Estimates, from a fitted model

Columns: ML-estimated atomic volume [Å^3]; ML-estimated heat conductivity [W/(m K)]; ML-estimated T_m [K]; ML-estimated bulk modulus B [GPa]; ML-estimated θ_D [K]
IrC5O2N4H6Br: 13.1 1.98 507 12.0 219
TlC3F13: 14.5 1.05 223 8.4 166
As1 H1 O5 Sr1 Zn1: 11.9 1.77 1265 79 397
NiS1.78Se0.22: 15.8 3.92 1161 89 397
Ir1 Sn1 Yb1: 20 8.1 1771 130 209
Sc2Si2Pt1.8Au1.2: 16.4 5.6 1737 165 295
F6 N4 Na1 O2 Pt1 S6: 17.4 1.36 428 15.0 193
CrSb0.02Si1.98: 12.1 10.3 1730 172 787
Ba2Na2YbCrSb5: 31 0.97 1187 34.1 170
H7Au2O3: 10.4 1.80 426 22.9 197
Ba1 Cs3 F7: 23 0.82 794 26.2 171
As1 O1 Sr1 Tm1: 21 2.73 2092 77 292
orthorhombic Ga2 Ni2 Y3 (space group #71): 20 11.4 1284 80 297
Cu1 Mg1: 15.5 195 1020 69 341
O11 Sb2 Te4: 15.0 2.24 1019 39.5 263
Ag3 In1 S2: 20 0.406 1031 60 175